Estimates, from a fitted model

TbO0.85Zr0.15Sb, ML-estimated highest phonon frequency: 450 cm⁻¹ (RT)